Machine-learning estimates, not calculations

crystal, case, method, remark, energy of the +1/0 transition above the valence band top [eV]
wurtzite ZnO, N_O-P_O complex, ML-estimated HSE06, shallow levels aren't counted, 1.4